cubic RbVN2 (Fd-3m), temperature: 300 / ML-r²SCAN / r2SCAN-BTE orientationally averaged lattice thermal conductivity at 300 K in the isotopically pure limit: 7.1 W/(m K)
rhombohedral GaSnGeBiTe7Se (R3), temperature: 300 / ML-r2SCAN+rVV10 / r2SCAN-BTE orientationally averaged lattice thermal conductivity at 300 K in the isotopically pure limit: 0.64 W/(m K)
Be6Si4CO12 (I-43m) / ML-r²SCAN / r2SCAN-BTE orientationally averaged lattice thermal conductivity at 300 K in the isotopically pure limit: 72 W/(m K)
tetragonal Cs2Mg3Ga4CS4O8 (P-42m), at 300 K / ML-r²SCAN / phonon thermal conductivity of the isotopically pure crystal: 1.79 W/(m K)
monoclinic LaY3Er4O12 (Cm) / ML-r²SCAN / r2SCAN-BTE orientationally averaged lattice thermal conductivity at 300 K in the isotopically pure limit: 6.1 W/(m K)
monoclinic C4H6AgF6N2Sb (P21/c), at 300 K / ML-r2SCAN+rVV10 / phonon thermal conductivity of the isotopically pure crystal: 0.80 W/(m K)
monoclinic Mg2Zn3Mo5O20 (C2/c), at 300 K / ML-r²SCAN / phonon thermal conductivity of the isotopically pure crystal: 1.39 W/(m K)
BiSc15In32O72 (P3) / ML-r²SCAN / r2SCAN-BTE orientationally averaged lattice thermal conductivity at 300 K in the isotopically pure limit: 5.2 W/(m K)
orthorhombic Pb2Ga4SiO10 (Fdd2), at 300 K / ML-r²SCAN / phonon thermal conductivity of the isotopically pure crystal: 0.83 W/(m K)
In4GaAs5 (I-4m2) / ML-r²SCAN / r2SCAN-BTE orientationally averaged lattice thermal conductivity at 300 K in the isotopically pure limit: 16.3 W/(m K)
LiBe4N3 (P3m1) / ML-r²SCAN / r2SCAN-BTE orientationally averaged lattice thermal conductivity at 300 K in the isotopically pure limit: 30.1 W/(m K)
cubic Ga8PAs7 (F-43m) / ML-r²SCAN / r2SCAN-BTE orientationally averaged lattice thermal conductivity at 300 K in the isotopically pure limit: 38 W/(m K)
orthorhombic NaInBiSb3 (Pnma), temperature: 300 / ML-r2SCAN+rVV10 / r2SCAN-BTE orientationally averaged lattice thermal conductivity at 300 K in the isotopically pure limit: 0.65 W/(m K)
Sc2ZrO5 (P21/c), temperature: 300 / ML-r²SCAN / r2SCAN-BTE orientationally averaged lattice thermal conductivity at 300 K in the isotopically pure limit: 3.5 W/(m K)
La4Al6O15 (C2/c) / ML-r²SCAN / r2SCAN-BTE orientationally averaged lattice thermal conductivity at 300 K in the isotopically pure limit: 1.83 W/(m K)
tetragonal BeGa2O4 (P4122), at 300 K / ML-r2SCAN+U / phonon thermal conductivity of the isotopically pure crystal: 19.2 W/(m K)